Predictions of a model fitted to DFT for known or invented materials:

ML-r²SCAN+rVV10 with HSE06 band edges gives the tetragonal SrGa4 (112)/tetragonal Cu2WS4 (001) interface (remark: this method failed a lab check) a Φ_Bn of 0.42 eV. ML-r²SCAN+U predicts that trigonal LaGaTeO6 (#149) has a static dielectric constant of 14.0.